Estimates from a network trained on simulations for known or invented materials (not first-principles results)

## Pt2 Sn1 in Cmcm, no. 63, point defect V_Sn^0, Sn-rich
ML-r2SCAN results
defect formation energy: 2.04 eV

## Sr(111)/rock salt-structured SrO(001) interface
ML-r2SCAN+rVV10 results
remark: this method failed a lab check
work of separation: 0.50 J/m²

## Ag1 Br3 Cl2 Ra1 in Ima2, no. 46
ML-HSEsol results
remark: without LO-TO splitting
top optical phonon: 269 cm-1

## a-MgO–TiO2–Ta2O5–SiO2 (43.1 mol% MgO, 28.7 mol% TiO2, 10.5 mol% Ta2O5, 17.7 mol% SiO2)
an ML model of a learned potential results
density: 4.46 g/cm³

## As3 In6 P1 Sb2 in P1, no. 1, temperature: 300 K
ML-r2SCAN+rVV10 results
isotopically pure lattice thermal conductivity: 10.9 W/(m K)

## monolayer α-In2Se3 (tetrahedral In down)/VS2 interface
ML-r2SCAN+rVV10 with HSE06 band edges results
remark: this method failed a lab check
electron barrier: 1.28 eV

## In0.1875Al0.3125Ga0.5As/AlxGa1−xP (x = 0.9375) heterojunction, (001) orientation, at the in-plane lattice constant of InP
ML-HSE06 + spin-orbit coupling results
remark: this method failed a lab check
hole barrier from the first layer into the second: 0.52 eV

## β-Al2O3/β-Al1.25In0.25Ga0.5O3 heterojunction, (001) orientation, at the in-plane lattice constant of β-Ga2O3
an ML model of a dielectric-dependent hybrid + spin-orbit coupling results
remark: this method failed a lab check
electron barrier from the first layer into the second: -1.11 eV

## W in Pm-3n, dilute Ga solute
ML-r2SCAN results
heat of solution from its element: 0.50 eV

## amorphous Ge46Mg27Cr16B11 oxynitride with 50% N
ML-r2SCAN+rVV10 results
remark: a learned potential made the glass
density: 4.03 g/cm³

## Sc2 Se2 Te1 in C2, no. 5
ML-HSE06 results
estimated band gap: 1.15 eV

## In5 Na1 Rb4 Se10(21-31) in R3, no. 146
ML-r2SCAN+rVV10 results
ionization energy: 4.60 eV

## Al6 Cu3 La2 in P-62m, no. 189
ML-r2SCAN results
plasma frequency: 3.47 eV

## Co1 Mg1 Pt2(102) in P4/mmm, no. 123
ML-RPBE results
adsorption energy of O by RPBE: 0.14 eV

## Al1 Na1 S2 in R-3m, no. 166
ML-HSE06 results
estimated band gap: 3.82 eV

## Bi2 Sr1 Te4(110) in I422, no. 97
ML-r2SCAN+rVV10 results
ionization energy: 5.00 eV

## Ga1 Gd1 Mn1 O5 in Pbam, no. 55
ML-r2SCAN+U results
shear modulus: 91 GPa

## Mg2 O3 Sr1(10-10) in P-3m1, no. 164, from the bulk band edges
ML-r2SCAN results
ionization energy: 4.70 eV

## Hf2 S6 Te1 in C2/m, no. 12, temperature: 300 K
ML-r2SCAN+rVV10 results
isotopically pure lattice thermal conductivity: 4.2 W/(m K)

## Sc3RuC4 on β-Ga2O3(100)
ML-r2SCAN with HSE06 band edges results
remark: this method failed a lab check
electron barrier: 0.00 eV

## Ba1 Fe6 Ga3 Ir7 in R-3m, no. 166
ML-r2SCAN results
estimated band gap: 0.00 eV

## bilayer MnBr3
ML-r2SCAN+rVV10 results
remark: this method failed a lab check
work of separation: 0.219 J/m²

## B1 Ho2 Pt6 in Fm-3m, no. 225
ML-r2SCAN results
shear modulus: 35.1 GPa

## film of SiGe(110) (F-43m) on MgBr2(0001) (P-3m1)
ML-r2SCAN+rVV10 results
remark: this method failed a lab check
work of separation: 0.18 J/m²

## Bi2 Ca3 Pt1(201) in Pnma, no. 62
ML-r2SCAN results
work function: 3.36 eV

## monolayer WSe2/ZrSiS interface
ML-r2SCAN+rVV10 with HSE06 band edges results
remark: this method failed a lab check
electron barrier: 1.35 eV

## B3 Mo4 N1 in Pm-3m, no. 221
ML-r2SCAN results
bulk modulus: 336 GPa

## a-TiO2–PbO–ZrO2 (53 mol% TiO2, 30 mol% PbO, 17 mol% ZrO2)
ML-r2SCAN results
remark: a learned potential made the glass
static dielectric constant: 27.0

## AlN1−xSbx (x = 0.625)/Ge heterojunction, (001) orientation, at the in-plane lattice constant of Si0.4375Ge0.5625
ML-HSE06 + spin-orbit coupling results
remark: this method failed a lab check
hole barrier from the first layer into the second: -0.28 eV

## monolayer MoSe2/Ir(111) interface
ML-r2SCAN+rVV10 results
unrelaxed work of separation: 1.24 J/m²

## Al4 S4 Si1 in Pa-3, no. 205
ML-r2SCAN results
shear modulus: 32.1 GPa

## VNaTi2Se6 homobilayer
ML-r2SCAN+rVV10 results
remark: this method failed a lab check
work of separation: 0.312 J/m²